Estimates, from a fitted model

For each compound: ML-estimated v_L [km/s]; ML-estimated bulk modulus [GPa]
Ti3Ga2 is 6.1, 120
Zr3Cu2 (space group P4/mbm) is 4.63, 110
Ti(MnO)6 is 6.2, 130
Sc(AgS)3 is 3.93, 64
Ba0.92Ni4Sn1.4Sb10.6 is 4.21, 77
Ba0.42Ni4Sb11.02Sn0.98 is 4.21, 80
Na0.9Ca0.1Al1.09Si2.91O8 is 6.7, 66
Rb3InP2 is 3.08, 20
VIr4.75Ru0.25 is 5.4, 320
Fe0.94Ru0.06Si is 7.5, 180